# Neural-network predictions

The point defect Cu$_{Ge}$ in CuGe$_{2}$N$_{3}$ [Cmc2$_{1}$, #36] (in the growth regime where the defect forms most readily) was studied in ML-r2SCAN with HSE06 band edges (remark: further charges may be stable), where its formation energy (charge +1, Fermi level at VBM) equals 3.0 eV.
Within ML-r2SCAN with HSE06 band edges, the point defect P$_{Si}$ in Cu$_{2}$S$_{2}$SiTe$_{2}$Zn [C2, #5] (in the growth regime where the defect forms most readily) (remark: further charges may be stable) is found to have a formation energy (charge +1, Fermi level at VBM) of 1.4 eV.
The point defect H$_{i}$ in CCaN$_{2}$ [R$\bar{3}$m, #166] (in the growth regime where the defect forms most readily) was studied in ML-r2SCAN with HSE06 band edges (remark: further charges may be stable), where its formation energy (charge +1, Fermi level at VBM) equals -0.3 eV.
Within ML-r2SCAN+rVV10 with HSE06 band edges, the point defect N$_{Sb}$ in AgKNaSb [P2$_{1}$/m, #11] (in the growth regime where the defect forms most readily) (remark: further charges may be stable) is found to have a formation energy (charge +1, Fermi level at VBM) of 2.7 eV.
The point defect S$_{i}$ in HgMgS$_{2}$ [Pna2$_{1}$, #33] (in the growth regime where the defect forms most readily) was studied in ML-r2SCAN with HSE06 band edges (remark: further charges may be stable), where its formation energy (charge +1, Fermi level at VBM) equals 0.6 eV.
Within ML-r2SCAN with HSE06 band edges, the point defect F$_{O}$ in CaO$_{3}$Si [P$\bar{1}$, #2] (in the growth regime where the defect forms most readily) (remark: further charges may be stable) is found to have a formation energy (charge +1, Fermi level at VBM) of -2.8 eV.
The point defect C$_{O}$ in LuO$_{4}$Ta [P2/c, #13] (in the growth regime where the defect forms most readily) was studied in ML-r2SCAN with HSE06 band edges (remark: further charges may be stable), where its formation energy (charge +1, Fermi level at VBM) equals 1.2 eV.
Within ML-r2SCAN with HSE06 band edges, the point defect Se$_{O}$ in MoO$_{6}$W [Amm2, #38] (in the growth regime where the defect forms most readily) (remark: further charges may be stable) is found to have a formation energy (charge +1, Fermi level at VBM) of 0.3 eV.
Ca on Cu's site in CaCuSeF [P4/nmm] (in the growth that favours it most) was studied in ML-r2SCAN with HSE06 band edges (remark: further charges may be stable), where its formation energy (charge +1, Fermi level at VBM) equals 2.0 eV.
The point defect S$_{i}$ in CaMgS$_{2}$ [Pna2$_{1}$, #33] (in the growth regime where the defect forms most readily) was studied in ML-r2SCAN+rVV10 with HSE06 band edges (remark: further charges may be stable), where its formation energy (charge +1, Fermi level at VBM) equals 0.4 eV.
Within ML-r2SCAN with HSE06 band edges, the point defect Nb$_{Si}$ in Ca$_{2}$O$_{4}$Si [Pnma, #62] (in the growth regime where the defect forms most readily) (remark: further charges may be stable) is found to have a formation energy (charge +1, Fermi level at VBM) of -2.6 eV.
Cl on O's site in Y6SnO8(PO4)2 [C2] (in the growth that favours it most) was studied in ML-r2SCAN with HSE06 band edges (remark: further charges may be stable), where its formation energy (charge +1, Fermi level at VBM) equals -1.3 eV.